These calculated values have been blurred a little, so none is exact.

Within the approximate r2SCAN+rVV10 with HSE06 band edges approximation, the p-type Schottky barrier for CoSi2(110) (Fm-3m) on top of GaP(110) (F-43m) (remark: this method failed a lab check: a barrier's change between two metals on one substrate) takes the value 0.87 eV.
Entry for the ZrSi–Si(001) interface, with segregated As (remark: this method failed its lab check): approximate r2SCAN with HSE06 band edges p-type Schottky barrier = about 0.34 eV.
Density functional theory with approximate r2SCAN+rVV10 with HSE06 band edges puts the p-type Schottky barrier for Ti3Al(0001) (P63/mmc) on top of Sm2O2S(0001) (P-3m1) (remark: this method failed a lab check: a barrier's change between two metals on one substrate; 4f levels left out) at 3.6 eV.
The table lists the approximate r2SCAN with HSE06 band edges p-type Schottky barrier for the NbH2–AlGaN2(0001) interface (remark: this method failed its lab check) as about 1.97 eV.
